Estimated by a model fitted to DFT

Formula & System & Functional & Remark & +2/0 transition level relative to the CBM (downward) [eV] \\
\hline
wurtzite GaN & P at a site normally held by Ga paired with I on the N sublattice at nearest-neighbour distance & ML-predicted HSE06 & shallow levels aren't counted & 0.31 \\